# A fitted model's guesses for real and hypothetical materials (not first-principles results)

Compound & Symmetry & System & Method & Result \\
\hline
Ti10Ga6N & P-31m & (2-1-12) surface & ML-r2SCAN meta-GGA & WF 4.07 eV \\
HfSc$_{4}$ intermetallic & I4/m & (121) slab & ML-r2SCAN meta-GGA & WF 3.72 eV \\
HfNbONSe$_{2}$ & P2$_{1}$ & - & ML-r2SCAN+rVV10 & predicted band-gap energy 1.25 eV \\
Bi$_{8}$OsRuCl$_{4}$ (bismuth osmium ruthenium chloride) & Cmmm & - & ML-HSE06 hybrid DFT & predicted band-gap energy 0.90 eV \\